Rough figures, taken from calculations and perturbed at random

antiferrodistortive TiSrO3, missing titanium atom paired with hydrogen in an interstitial position
functional: approximate HSE06
remark: sensitive to the host's soft mode; the perfect host can distort, which the reference lacks; v_Ti can rearrange into a lower defect
binding energy of the complex (EF = Ev + Eg/2, energy released on pairing): 1.91 eV

wurtzite GaN, diffusion of interstitial iron, +2 charge state, unpaired electrons: 4
functional: approximate HSE06
energy barrier for migration within the (0 0 1) plane: 1.17 eV

ZB InP, zinc-on-indium substitution paired with a missing phosphorus atom
functional: approximate HSE06
binding energy of the complex ((Zn_In-v_P)⁰ formed from Zn_In⁻¹ + v_P⁺¹, energy released on pairing): 1.02 eV

corundum Al2O3, diffusion of interstitial tin, neutral
functional: approximate r2SCAN
remark: In r2SCAN a form with the displaced host atom further from the guest, or the host further rearranged, lies up to 0.4 eV below the lowest compact form
migration barrier in all three dimensions: 1.9 eV

diamond cubic Si, substitutional carbon dopant paired with a substitutional platinum dopant
functional: approximate HSE06
binding energy of the complex (neutral pair from neutral constituents, energy released on pairing): 0.07 eV

C-type Sc2O3, oxygen divacancy
functional: approximate HSE06
acceptor ionization energy (0/−1): 4.87 eV

ZB GaAs, copper-on-gallium substitution paired with a sulfur-on-arsenic substitution
functional: approximate HSE06
acceptor ionization energy (0/−1): 0.5 eV

alpha-quartz GeO2 (space group P3_121), silicon-on-germanium substitution paired with a silicon-on-germanium substitution
functional: approximate HSE06
binding energy of the complex (neutral pair from neutral constituents, energy released on pairing): -0.39 eV

cuprite Cu2O, diffusion of interstitial fluorine, -1 charge state
functional: approximate HSE06
remark: The lowest form's or the saddle's largest moves, in the smaller cell and then in HSE06, add up to over 0.8 Å, so HSE06's value is less sure
migration barrier in all three dimensions: 0.67 eV

wurtzite BeO, diffusion of interstitial gold, +1 charge state
functional: approximate HSE06
energy barrier for migration within the (0 0 1) plane: 0.85 eV

wurtzite AlN, diffusion of interstitial platinum, neutral
functional: approximate HSE06
energy barrier for migration within the (0 0 1) plane: 0.99 eV

bixbyite In2O3 (space group Ia-3), Hf on In's site next to Si on In's site
functional: approximate HSE06
binding energy of the complex (neutral pair from neutral constituents, energy released on pairing): 0.03 eV

monoclinic HfO2 (space group P21/c), F on O's site next to S on O's site
functional: approximate HSE06
remark: F_O–S_O(+5) may not be converged; a level of F_O–S_O may be missing
(+5/+3) level relative to the valence band maximum: 0.9 eV

hexagonal La2O3 (space group P-3m1), hafnium-on-lanthanum substitution paired with a strontium-on-lanthanum substitution
functional: approximate HSE06
(+1/0) level relative to the valence band maximum: 1.22 eV

beta-Ga2O3, carbon-on-oxygen substitution paired with a zirconium-on-gallium substitution
functional: approximate HSE06
remark: C_O–Zr_Ga(+5) has rearranged away from the named sites; C_O–Zr_Ga(+5) may not be converged
binding energy of the complex ((C_O-Zr_Ga)⁺⁵ formed from C_O⁺⁴ + Zr_Ga⁺¹, energy released on pairing): -2.15 eV

low quartz (SiO2), missing silicon atom paired with hydrogen in an interstitial position
functional: approximate HSE06
remark: v_Si(-3) may not be converged
binding energy of the complex ((v_Si-H_i)⁻² formed from v_Si⁻³ + H_i⁺¹, energy released on pairing): 5.68 eV

anatase TiO2, diffusion of interstitial cobalt, +3 charge state, unpaired electrons: 2
functional: approximate r2SCAN
migration barrier in all three dimensions: 0.75 eV

InGaZnO4 (space group P2/m), Sn on In's site next to interstitial F, an ordered alloy
functional: approximate HSE06
remark: Sn_In–F_i(+1) is lower with its parts further apart; the host may rearrange around Sn_In–F_i(+1); Sn_In–F_i(0) is lower with its parts further apart; Sn_In–F_i can rearrange into a lower defect
(+1/0) level relative to the valence band maximum: 0.25 eV

rocksalt MgO, boron-on-magnesium substitution paired with a missing magnesium atom
functional: approximate HSE06
(+2/+1) level relative to the valence band maximum: 0.07 eV

ordered Hf0.5Zr0.5O2 (space group Pc), silicon-on-hafnium substitution paired with a tantalum-on-hafnium substitution, ordered alloy structure
functional: approximate HSE06
remark: some electrons of Si_Hf–Ta_Hf(-4) may be the host's own; Si_Hf–Ta_Hf(-4) may not be converged; some electrons of Si_Hf(-2) may be the host's own
binding energy of the complex ((Si_Hf-Ta_Hf)⁻⁴ formed from Si_Hf⁻² + Ta_Hf⁻², energy released on pairing): -0.65 eV

monoclinic ZrO2, magnesium-on-zirconium substitution paired with a niobium-on-zirconium substitution
functional: approximate HSE06
remark: the host may rearrange around Mg_Zr–Nb_Zr(+1)
binding energy of the complex ((Mg_Zr-Nb_Zr)⁺¹ formed from Mg_Zr⁰ + Nb_Zr⁺¹, energy released on pairing): 0.36 eV

sphalerite ZnTe, phosphorus-on-tellurium substitution paired with hydrogen in an interstitial position
functional: approximate HSE06
binding energy of the complex (neutral pair from neutral constituents, energy released on pairing): 2.58 eV

C-type Y2O3, aluminum-on-yttrium substitution paired with a zirconium-on-yttrium substitution
functional: approximate HSE06
binding energy of the complex (Fermi level at the host's own trapped hole's level, energy released on pairing): -0.5 eV

2H-MoS2 (space group P63/mmc), N on S's site next to a vacancy of S
functional: approximate HSE06
binding energy of the complex ((N_S-v_S)⁻¹ formed from N_S⁻¹ + v_S⁰, energy released on pairing): 0.73 eV

ZrSiO4 (space group I41/amd), interstitial H
functional: approximate HSE06
(+1/−1) level relative to the valence band maximum: 4.46 eV

HfSiO4 (space group I41/amd), He migration by the interstitial mechanism, zircon-type, charge 0
functional: approximate HSE06
migration barrier along [0 0 1]: 0.32 eV

beta-Si3N4 (space group P6_3/m), hafnium-on-silicon substitution paired with antisite silicon on the nitrogen sublattice
functional: approximate HSE06
remark: Hf_Si–Si_N(+3) may not be converged
binding energy of the complex ((Hf_Si-Si_N)⁺³ formed from Hf_Si⁰ + Si_N⁺² + h⁺, energy released on pairing): 2.94 eV

alpha-SnO (space group P4/nmm), Ga on Sn's site next to Ga on Sn's site
functional: approximate HSE06
binding energy of the complex ((Ga_Sn-Ga_Sn)⁰ formed from Ga_Sn⁰ + Ga_Sn⁰, energy released on pairing): 0.34 eV

zincblende ZnS, diffusion of interstitial silicon, neutral
functional: approximate r2SCAN
remark: At the highest saddle the closed shell isn't the lowest electronic state
migration barrier in all three dimensions: 0.52 eV